compound; space group; functional; magnon bandwidth [meV]
Sr5Fe3Ag4O14; No. 12; ML-r2SCAN meta-GGA; 154